Predictions of a model fitted to DFT for real and hypothetical materials (not first-principles results):

1. ScAl3N4 (space group Cm), C on N's site: ML-r2SCAN with HSE06 band edges (remark: further charges may be stable) transition level above valence band (+1/0) 0.98 eV
2. Sc2Pt on CdSe(0001): ML-r2SCAN interface energy -1.14 J/m²
3. monoclinic Ba2NbN3 (space group C2/c, No. 15), Ba–Nb antisite pair, charge: 0: ML-r2SCAN energy to exchange two nearby atoms 4.36 eV
4. CuC2Po2O6F6 (space group P-1): ML-r2SCAN+rVV10 bulk modulus 37.2 GPa
5. Nb2PtGa3 (space group P63/mmc), (10-10) surface: ML-r2SCAN work function 4.22 eV
6. orthorhombic Ba12La10Cd3Bi16 (space group Amm2, No. 38): ML-r2SCAN+rVV10 shear modulus 21.6 GPa
7. orthorhombic LiLaTe2 (space group Fdd2, No. 43): ML-r2SCAN+rVV10 static dielectric constant 17.9
8. PbTiO3/NaNbO3 interface grown on LaAl0.5Lu0.5O3(001): an ML model of a dielectric-dependent hybrid+SOC (remark: this method failed a lab check) hole barrier from the first layer into the second 1.09 eV